Learned estimates of DFT results for known or invented materials (not simulated directly):

With ML-r²SCAN+rVV10, we obtain for C8H13SbO2 (I4/mmm) an elastic modulus c13 of 8 GPa.
Calculations on LiNi4La2P3 (P-4m2) with ML-DFT (r2SCAN) yield an elastic modulus c13 of 94 GPa.
Calculations on La6Y2Be3B4 (Pm) with ML-DFT (r2SCAN) yield an elastic modulus c13 of 25 GPa.
With ML-DFT (r2SCAN), we obtain for Co6Ca6GeC12 (P1) an elastic modulus c13 of 71 GPa.
With ML-r²SCAN+rVV10, we obtain for CaCuAu2S5 (Cmc21) an elastic modulus c13 of 36 GPa.
With ML-DFT (r2SCAN), we obtain for BaNaBO3 (C2/m) an elastic modulus c13 of 44 GPa.
Calculations on BaSrGe4Zn2 (P-6m2) with ML-DFT (r2SCAN) yield an elastic modulus c13 of 26 GPa.
With ML-DFT (r2SCAN), we obtain for Cr8Sc2As (Amm2) an elastic modulus c13 of 40 GPa.
With ML-DFT (r2SCAN), we obtain for GaPtZr2 (P21/m) an elastic modulus c13 of 101 GPa.
Calculations on YZrScZnBi (P4mm) with ML-DFT (r2SCAN) yield an elastic modulus c13 of 50 GPa.
Calculations on IrLuGe (Pnma) with ML-DFT (r2SCAN) yield an elastic modulus c13 of 110 GPa.
With ML-r²SCAN+rVV10, we obtain for HgSiSb2 (I-42d) an elastic modulus c13 of 43 GPa.
Calculations on NaMnTlSiSe4 (C2/c) with ML-r²SCAN+U and HSE06 yield an elastic modulus c13 of 18 GPa.
Calculations on NbMnLaCaO6 (Pc) with ML-r²SCAN+U yield an elastic modulus c13 of 108 GPa.
With ML-r²SCAN+rVV10, we obtain for C25H24CaAs8O3P (P1) an elastic modulus c13 of 10 GPa.
Calculations on S4Au (P-62m) with ML-DFT (r2SCAN) yield an elastic modulus c13 of 11 GPa.